- La4ScSn3Pd6Au3 (space group No. 160): ML-r²SCAN bulk modulus 96 GPa
- SbAu4ZnAl2 (space group No. 166): ML-r²SCAN bulk modulus 107 GPa
- TiNb3Cu3Ge7Mo (space group No. 149): ML-r²SCAN bulk modulus 159 GPa
- ordered VGa0.25Al0.75 (space group No. 12): ML-r²SCAN bulk modulus 118 GPa
- La5Zn (space group No. 65): ML-r²SCAN bulk modulus 27.7 GPa
- YZr2Cr15Hg12 (space group Pmmn): ML-r²SCAN bulk modulus 81 GPa
- SmCr2Sn2 (space group No. 35): ML-r²SCAN bulk modulus 74 GPa
- Al3Ga28Re11RuW7 (space group No. 25): ML-r²SCAN bulk modulus 194 GPa
- Fe2CuAgSn2 (space group No. 162): ML-PBEsol bulk modulus 118 GPa
- Sm18Y2Si2W3O38 (space group R-3): ML-r²SCAN bulk modulus 143 GPa
- Zn15CrIr6Rh6 (space group No. 194): ML-r²SCAN bulk modulus 188 GPa
- ScZr5ZnAs (space group No. 71): ML-r²SCAN bulk modulus 100 GPa
- RbSc3F10 (space group No. 51): ML-r²SCAN bulk modulus 67 GPa
- AgCd2BS4 (space group No. 31): ML-r²SCAN bulk modulus 71 GPa
- BaCa7Ce6Ga2 (space group No. 108): ML-r²SCAN bulk modulus 23.7 GPa
- SrSi2S5 (space group No. 122): ML-r²SCAN bulk modulus 33.4 GPa